{"compound": "Cu(111) on Si3N4(10−10) (β-silicon nitride structure)", "method": "ML-r2SCAN+rVV10", "remark": "this method failed a lab check", "ideal work of separation (W_sep) [J/m^2]": 1.94}
{"compound": "palladium (001) bonded to molybdenum disilicide (001) (molybdenum disilicide type)", "method": "ML-r2SCAN+rVV10", "remark": "this method failed a lab check", "ideal work of separation (W_sep) [J/m^2]": 4.74}
{"compound": "Cd(0001) on Al2O3(100) (β-gallia structure)", "method": "ML-r2SCAN+rVV10", "remark": "this method failed a lab check", "ideal work of separation (W_sep) [J/m^2]": 0.40}
{"compound": "CuZn(110) on RhSi(110) (FeSi structure)", "method": "ML-r2SCAN+rVV10", "remark": "this method failed a lab check", "ideal work of separation (W_sep) [J/m^2]": 2.66}